LiO₅SbSi (C2/c) / ML-r2SCAN meta-GGA / ion-clamped dielectric constant 3.10
(001) MgRu₂Zn surface (I4/mmm) / ML-r2SCAN meta-GGA / surface formation energy 1.48 J m⁻²
(100) Ir₂Tm surface (Fd3̄m) / ML-r2SCAN meta-GGA / E_vac − EF 4.04 eV
Mg₂MnTe₃ (Cc) / ML-G0W0 with spin-orbit coupling / estimated band gap Eg 3.55 eV